Right, the ML-estimated elastic constant C12 of Ti0.88V0.12 is 105 GPa.